Estimated by a model fitted to DFT

| Crystal | Functional | Remark | Work of separation [J/m2] |
|---|---|---|---|
| WB2(0001) on top of Ru5Si3(010) | surrogate r2SCAN+rVV10 | - | 5.4 |
| Au(111) on MoO3(100) (molybdite structure) | surrogate r2SCAN+rVV10 | this method failed a lab check: a work of adhesion's change between two substrates | 0.5 |
| HfGe2(010) on top of Ru5Si3(010) | surrogate r2SCAN+rVV10 | - | 3.4 |
| AgGaSe2(110) on top of As2S3(010) | surrogate r2SCAN+rVV10 | - | 0.3 |